These calculated values have been blurred a little, so none is exact.

Within the approximate hybrid DFT (HSE06) approximation, the ε(0/2-) − E_v for a N_S-N_S pair in 2H-molybdenum disulfide (remark: N_S–N_S(-2) has its parts in two layers) takes the value about 0.61 eV.
For a S_As-Be_Ga pair in gallium arsenide, approximate hybrid DFT (HSE06) gives the binding energy (> 0 is attractive) for p-type limit, E_F = E_v as 0.44 eV.
The approximate r2SCAN (VASP, relaxed) shift in the Schottky barrier for electrons for the Ga-on-Ge substitution with 7 Ti and 1 Ge neighbours in the film of the a-Ti₀.₅₀Ge₀.₅₀-on-Ge contact (site 7, sample 1) is -0.10 eV.
Q: What is the approximate hybrid DFT (HSE06) binding energy (> 0 is attractive) for p-type limit, E_F = E_v for a Mg_Ga-F_N pair in gallium nitride? A: 1.68 eV.
Checked the approximate r2SCAN+rVV10 unrelaxed work of separation W_sep for an Ir (111) contact to 1L HfS₂ and got about 1.4 J/m^2.
System: a MoTeSe/MoTe₂ heterobilayer (remark: this method failed a lab check: barrier for holes); functional: approximate r2SCAN+rVV10 with HSE06 band edges; hole barrier from MoTe₂ into MoTeSe: 0.5 eV.
For the binding energy (> 0 is attractive) for neutral defects of an Y_Hf-Sn_Hf pair in monoclinic hafnium oxide (P2₁/c), approximate hybrid DFT (HSE06) yields 0.19 eV.
The approximate r2SCAN+rVV10 with HSE06 band edges result for the electron barrier from HfSiO₄ into LaAlO₃ of Pm-3m LaAlO3(110) on I41/amd HfSiO4(101) is about -1.8 eV.
The approximate r2SCAN+rVV10 data give the unrelaxed work of separation W_sep for a PdBi₂ contact to 1L ZrS₂ as 0.56 J/m^2.
The approximate hybrid DFT (HSE06) functional places the binding energy (> 0 is attractive) for B_Si (q = 0) + N_O (q = +1) → (B_Si-N_O) (q = +1) for a N_O-B_Si pair in α-quartz silica (P3₂21) at 2.73 eV.
